Learned estimates of DFT results for materials that may not exist

ZnAl2Te3Se (P1) by ML-DFT-HSE06 → electronic dielectric constant 6.80
Ba2CuO3 (Immm), at 300 K by ML-r2SCAN+U → κ_lat without phonon-isotope scattering 5.7 W m-1 K-1
NaH2I6 (C2) by ML-r2SCAN+U+rVV10 → effective mass (holes) 1.80 m_0
AgNbSnS4 (Amm2) by ML-r2SCAN+rVV10 → formation energy per atom -0.68 eV atom⁻¹
WSi2N4 monolayer on a W(110) electrode by ML-r2SCAN+rVV10 → unrelaxed interfacial cleavage energy 0.42 J/m²
Tl5LaBi4Te10 (C2/m), neutral missing Te atom, Te-rich by ML-r2SCAN+rVV10 → formation energy E_f 2.09 eV
Ca4S3(0001) slab (R-3m) by ML-DFT-r2SCAN → adsorption energy E_ads of S at the r2SCAN level -2.93 eV
RhPt4Cu3 (I4/mmm) by ML-DFT-r2SCAN → elastic shear modulus 81 GPa
ordered Cs0.75Li0.25F (P-1), Ru substitutional on Cs by ML-r2SCAN with HSE06 band edges (remark: further charges may be stable) → (+1/0) defect level above the top of the valence band 4.13 eV
BaZn2Se3 (Immm), at 300 K by ML-r2SCAN+rVV10 → κ_lat without phonon-isotope scattering 1.25 W m-1 K-1
BaNi2S4 (Fdd2) by ML-DFT-r2SCAN → conduction-band effective mass 1.64 m_0
BaTi6O12 (C2/m) by ML-r2SCAN+rVV10 → elastic shear modulus 64 GPa
NaTlCeF6 (P-31c) by ML-DFT-r2SCAN → K_0 27.0 GPa
Zr5Ir6In (Immm) by ML-DFT-r2SCAN → bare plasma frequency ω_pl 3.76 eV
VSi2 on a H-terminated diamond(100) substrate by ML-r2SCAN with HSE06 band edges (remark: this method failed a lab check) → n-SBH 4.91 eV
Sr2Ca2Sn3O10 (P-3c1) by ML-DFT-HSE06 → estimated VBM–CBM gap 3.81 eV